All values below are estimates from a machine-learned model of what the named method would give, not calculations or measurements. Some random noise has been added.

Note on a single Ru adatom next to a single N adatom in monolayer WS2 (remark: all defects neutral): defect-pair binding energy with surrogate HSE06 is 3.16 eV.
The entry for a single As atom replacing Si as a nearest neighbour of Be on the Ge sublattice in SiGe, ordered as zinc blende (the real alloy is random) records the surrogate HSE06 binding energy (energy released when two neutral defects form a neutral pair) as 2.0 eV.
For reference, the surrogate HSE06 pair binding energy for the V_Cd defect in CdTe after capturing the Zn interstitial (remark: all defects neutral) is about 3.79 eV.
At the surrogate r2SCAN+rVV10 level, the work of separation (relaxed, with the impurity staying on whichever surface gives the lower energy) for the TiN(001)-on-quartz-type SiO2(0001) interface carrying 13.6 atoms/nm² of B (remark: this method failed a lab check: a work of adhesion's change between two substrates) is 0.43 J/m2.
Going by surrogate HSE06, the neutral-state binding energy for the first-neighbour pair formed by the Se-on-Si substitution and a single Ni interstitial in Si (Fd-3m) should be 0.65 eV.
For an interface holding Cr at an areal density of 7.9 nm^-2 between Co(0001) and LiF(001) (rock salt structure) (remark: not checked against measurements), the surrogate r2SCAN interfacial work of separation is 0.8 J/m2.
The surrogate r2SCAN+rVV10 functional places the relaxed work of separation for the Ni(001)/β-YF3-type YF3(111) junction incorporating Cr at a dose of 5.0e14 cm^-2 (remark: this method failed a lab check: a work of adhesion's change between two substrates) at 1.3 J/m2.
As for Rh(111) deposited over 4.9 N atoms per square nanometre on α-cristobalite-type SiO2(101) (remark: not checked against measurements), the separation energy per unit area (after relaxation, impurity kept on the side that minimizes the energy) with surrogate r2SCAN comes out at 0.0 J/m2.
When one Hf atom in an interstitial position in the first coordination shell of Ag at an interstitial site in SiGe, ordered as zinc blende (the real alloy is random) is treated with surrogate HSE06, the pair binding strength (energy by which the neutral pair lies below its separate neutral constituents) is 1.18 eV.
The predicted segregation energy (best interface site versus semiconductor bulk, negative values favour pile-up) for one Zn atom in an interstitial position at the interface of Au (fcc) on Si(111) (remark: an idealized interface), using surrogate r2SCAN, is about -2.6 eV.
The predicted bulk-to-interface transfer energy (dopant energy at the best interface site minus that in the semiconductor) for the Be_Si substitutional defect sitting between the ErSi film and the Si(110) surface (remark: an idealized interface), using surrogate r2SCAN, is -2.0 eV.
Using surrogate r2SCAN, we find that the film-substrate work of separation (including relaxation, with the impurity remaining on the surface where it is more stable) for RuAl(110) bonded to ReB2(11-20) (rhenium diboride structure) with 9.4 Cl atoms per square nanometre in between (remark: not checked against measurements) is about 0.5 J/m².
